# Predictions of a model fitted to DFT for real and hypothetical materials (not calculations)

According to ML-r2SCAN+rVV10, K2NaPaTe4 [P63/m] has an incompressibility of 21.3 GPa.

According to ML-r2SCAN+rVV10, KAlWMo2N5 [P3] has a formation enthalpy of -0.79 eV atom⁻¹.